Estimated by a model fitted to DFT

ML-estimated HSE06 run on zinc-blende GaAs, diffusing Mn interstitials in charge state 0 finished: diffusion barrier = 0.42 eV
estimated HSE06 run on β-Si3N4, complex of aluminum on the silicon site and an In_Si substitution finished: reaction energy gain for Al_Si(0) + In_Si(0) → Al_Si–In_Si(0) = 0.37 eV